At the ML-r²SCAN+U level, Ca4Zn2Sn9S16O8 [P2] shows a Debye temperature of the mean phonon frequency of 468 K. According to ML-r²SCAN, BaRhCd [Pnma] has a Debye temperature of the mean phonon frequency of 168 K. At the ML-r²SCAN+U level, Ni2(HPO3)F2 [Pnma] shows a Debye temperature of the mean phonon frequency of 1023 K. According to ML-r²SCAN+rVV10, Cs3Rb3Te2Cl2O8 [P1] has a Debye temperature of the mean phonon frequency of 439 K.